Estimated by a model fitted to DFT

Compound	Method	Remark	Work of separation [J/m2]
Pm-3m TmTl(110) on P4/nmm LaSF(001)	estimated r²SCAN+rVV10	this method failed a lab check: work of separation	1.28
Im-3m Ir3Ge7(100) on Pnma TiB(001)	estimated r²SCAN+rVV10	-	3.62
body-centered tetragonal In(101) on top of hexagonal Re(10$\bar{1}$0)	estimated r²SCAN+rVV10	-	2.98
Ca(001) on HfO2(−111) (baddeleyite structure)	estimated r²SCAN+rVV10	this method failed a lab check: a work of adhesion's change between two substrates	1.31
P6/mmm AlB2(0001) on P-6m2 MoP(10-11)	estimated r²SCAN+rVV10	-	3.6
trigonal Ti$_{6}$O(0001) on top of orthorhombic GdAlO$_{3}$(110)	estimated r²SCAN+rVV10	this method failed a lab check: work of separation	3
P63mc BeO(11-20) on R-3 Y6WO12(01-12)	estimated r²SCAN+rVV10	-	0.85
C2/c BiO2(111) on R-3m RbTmO2(10-14)	estimated r²SCAN+rVV10	-	1.34
cubic TiW(100) [bcc (100)] on top of cubic YB$_{6}$(110)	estimated r²SCAN+rVV10	-	4.76
Fm-3m PtIn2(111) on F-43m ZnS(110)	estimated r²SCAN+rVV10	this method failed a lab check: work of separation	0.66
antiperovskite Ti$_{3}$AlC(100) on top of rhombohedral Ni$_{3}$S$_{2}$(10$\bar{1}$1)	estimated r²SCAN+rVV10	-	3.35
tetragonal Ta$_{2}$Ni(101) on top of orthorhombic Pt$_{3}$Ge$_{2}$(001)	estimated r²SCAN+rVV10	-	4.53